Machine-learning estimates, not calculations

An oxygen-on-hafnium antisite defect next to the oxygen vacancy in monoclinic hafnium oxide (P21/c) was studied in ML-predicted HSE06, where its binding energy of the complex for (O_Hf-V_O)^2- formed from O_Hf^2- + V_O^0 (positive means attraction) equals 2.62 eV. Within ML-estimated HSE06, the carbon interstitial next to the lithium interstitial in α-alumina (R-3c) is found to have a binding energy of the complex for (C_i-Li_i)^5+ formed from C_i^4+ + Li_i^1+ (positive means attraction) of -1.11 eV.